Machine-learning estimates, not calculations

ML-r2SCAN+rVV10 run on P63/mmc Ti2InN(0001) on P6/mmm HfB2(10-11) finished: separation work = 4.3 J/m^2
ML-r2SCAN+rVV10 run on Zr-terminated CaZrO3 (010)–Pb (001) interface (remark: this method failed a lab check: a work of adhesion's change between two substrates) finished: ideal work of separation (W_sep) = 0.5 J/m^2
ML-r2SCAN+rVV10 run on tetragonal zirconia-structured ZrO2 (001)–Hf (0001) interface (remark: this method failed a lab check: a work of adhesion's change between two substrates) finished: ideal work of separation (W_sep) = 2.6 J/m^2
ML-r2SCAN+rVV10 run on Sr(111) on SrF2(111) (fluorite structure) (remark: this method failed a lab check: a work of adhesion's change between two substrates) finished: ideal work of separation (W_sep) = 0.5 J/m^2
ML-r2SCAN+rVV10 run on zinc-blende AlSb (110) with a zircon-type HfSiO4 (100) overlayer finished: separation work = 1.2 J/m^2
ML-r2SCAN+rVV10 run on Pbca ZnSb(001) on P21/c Ba2Bi2O5(100) finished: separation work = 0.8 J/m^2
ML-r2SCAN+rVV10 run on tetragonal NbPd3 (001) with a tetragonal V8N (100) overlayer finished: separation work = 5.2 J/m^2
ML-r2SCAN+rVV10 run on Fddd TiSi2(001) on Fm-3m Na2S(111) (remark: this method failed a lab check: work of separation) finished: separation work = 0.9 J/m^2